# Properties predicted by machine learning for possibly hypothetical materials (not simulated directly)

ML-PBEsol + SOC gives AgSbSe3 (C2/m) a room-temperature resistivity of 119 μΩ-cm.
ML-r2SCAN with HSE06 band edges gives a ZrNi contact to H-terminated diamond(111) (remark: this method failed a lab check) a Φ_Bn of 4.06 eV.